Estimated by a model fitted to DFT

At the ML-predicted HSE06 level, As on Hf's site next to interstitial Na in monoclinic HfO2 in P21/c shows a binding energy Eb for (As_Hf–Na_i)^2- from As_Hf^3- + Na_i^+ (energy released on pairing) of 1.49 eV. According to ML-HSE06, Cd on Ga's site next to Ti on Ga's site in beta-Ga2O3 in C2/m has a binding energy Eb for (Cd_Ga–Ti_Ga)^0 from Cd_Ga^- + Ti_Ga^+ (energy released on pairing) of 0.62 eV.